Predictions of a model fitted to DFT for known or invented materials (not first-principles results):

formula & space group & functional & result \\
\hline
LaPd₈ & P4/ncc & ML-r2SCAN meta-GGA & unscreened Drude plasma frequency ħω_p 3.8 eV \\
CaLu2O4 & Cccm & ML-r2SCAN meta-GGA & widest phononic band gap 8 cm⁻¹ \\